ML estimates for materials that may not exist.

| Compound | Theory | Gibbs energy of GB segregation [eV] |
|---|---|---|
| Ge-doped Ni at 750 K | ML-DFT-r2SCAN | -0.37 |
| Mo in Co at 650 K | ML-DFT-r2SCAN | -0.28 |
| Sr-doped Co at 750 K | ML-DFT-r2SCAN | -1.98 |
| S-doped Al at 550 K | ML-DFT-r2SCAN | -1.06 |